Estimates, from a fitted model

# ML-estimated maximum zone-centre phonon frequency [cm⁻¹]; ML-estimated average volume per atom [Å³]; ML-estimated melting point [K]; ML-estimated formation enthalpy [eV/atom]; ML-estimated Young's modulus [GPa]
Cu$_9$V$_6$TmYO$_{27}$ | 930 12.41 1426 -1.98 102
ZnTe$_2$ | 190 27.6 984 -0.34 58
LaCu0.5Ag0.5Sb2 | 160 25.6 1389 -0.80 82
TiFeCr$_{0.87}$Nd$_{0.13}$PbO$_6$ | 730 11.44 1545 -2.28 165
Sc$_{0.8}$Mn$_{0.2}$ | 250 21.7 1456 -0.11 87
cesium scandium double molybdate | 970 18.84 1452 -2.49 42.0
AuTlC$_2$ (P4/mmm) | 1400 18.60 1108 0.63 74
NbFeCo$_2$O$_6$ | 750 10.58 1663 -1.98 174
FeVCa$_2$RbO$_6$ | 810 14.30 1652 -2.62 106
VRb$_3$O$_8$ | 900 16.29 822 -1.43 32.5
FeGe$_3$Cr | 310 14.33 1153 -0.07 196
Ir$_2$Fe$_3$Sr$_2$K$_3$O$_{12}$ | 710 13.55 1462 -1.88 121
Li$_{0.06}$Na$_{0.94}$ClO$_3$ | 1000 14.11 547 -0.76 34.1
Ga2InNd2 | 210 24.9 1421 -0.69 97
Pb$_4$Lu$_6$S$_{13}$ | 300 23.8 1653 -1.63 82
GeMoO$_4$ | 820 10.32 1532 -1.97 278
Na2CuAs | 260 21.1 1004 -0.41 45.4
InAsSn$_3$F$_{12}$ | 630 16.53 616 -2.37 30.2
AgV$_3$Ca$_3$O$_{11}$ | 910 13.73 1441 -2.69 84
Rb2LiInF6 | 510 14.97 1191 -3.04 59
RbC$_2$BrF$_{14}$ | 1100 14.82 283 -1.58 14.4
Nb$_3$LuEuLi$_9$O$_{15}$ | 830 10.25 1617 -2.85 162
LaNaRb$_2$Cl$_6$ | 260 31.8 980 -2.44 23.4
Cs$_{2.25}$Rb$_{0.75}$BO$_3$ | 1100 21.8 975 -2.13 26.7